Estimates for ideal, clean interfaces

crystal & theory & remark & work of separation [J/m²] \\
\hline
HfB2 (10-11) (P6/mmm)/ZnTiO3 (0001) (R-3) & ML-estimated r2SCAN+rVV10 & this method failed a lab check: work of separation & 1.73 \\
interface between Cr (110) and Co-terminated CoSi (111) (FeSi type) & ML-estimated r2SCAN+rVV10 & this method has passed no lab check, and failed one on pairs that react & 3.76 \\